Output of a DFT surrogate for known or invented materials:

Formula, Symmetry, Case, Theory, Remark, Result
"(Nd,P)Ox-inserted amorphous SiO2/HfO2 (inserted cations: 50% Nd, 50% P)", -, -, ML-DFT-r2SCAN, a learned potential made the glass; this method failed a lab check; the HfO2 is largely crystalline, ΔVth -0.439 V
Li16Sc4SiTe12, I23, -, ML-DFT-HSE06, -, ΔHf -1.10 eV atom⁻¹
AgCd2GaS4, No. 121, -, ML-DFT-r2SCAN, -, r2SCAN high-frequency relative permittivity 5.83
Ti2CuSb3, P-4m2, (001) surface, ML-RPBE, -, E_ads of CO (RPBE) -0.56 eV
CaSnAu2, No. 225, -, ML-DFT-r2SCAN, -, electrical resistivity at 300 K 31.9 μΩ·cm
F-43m ZnS(110) on P21/c NdCuS2(001), -, -, ML-r²SCAN+rVV10 with HSE06 band edges, 4f levels left out, VBO (ZnS − NdCuS2) -0.78 eV
Zr2TiN4, No. 62, (100) facet, ML-r²SCAN+rVV10, -, valence band maximum below the vacuum level 5.36 eV
"Ti (0001) [P63/mmc]/SrIn2O4 (100) [Pnma] stack, lattice match 2", -, -, ML-r²SCAN+rVV10 with HSE06 band edges, this method failed a lab check, Schottky barrier height for electrons -0.25 eV
1L GaS contacted by Y (10-10), -, -, ML-r²SCAN+rVV10, -, unrelaxed interfacial cleavage energy 6.24 J/m2
amorphous Fe33Co58Zr9, -, -, ML-DFT-r2SCAN, a learned potential made the glass; the modulus is about 15% above a fully relaxed glass's, elastic modulus (E) 148 GPa
amorphous Si72Y28 oxynitride with 73% N, -, -, ML-r²SCAN+rVV10, a learned potential made the glass, elastic modulus (E) 165 GPa
Y4TiN5, No. 79, (001) facet, ML-DFT-r2SCAN, -, workfunction 1.88 eV
"amorphous La–Pb–O (36.1 at.% La, 4.9 at.% Pb and 59 at.% O)", -, -, ML-r²SCAN+rVV10, a learned potential made the glass, elastic modulus (E) 68 GPa
Hf5N6, No. 164, -, "ML-r²SCAN, quasi-harmonic to first order", -, αV/3 at room temperature (r2SCAN) 7.8 10⁻⁶/K
Hg2BeTe3, No. 9, (010) facet, ML-r²SCAN+rVV10, -, valence band maximum below the vacuum level 5.25 eV
MnRh5Cu2, No. 139, (001) facet, ML-DFT-r2SCAN, -, surface energy per unit area 2.14 J/m2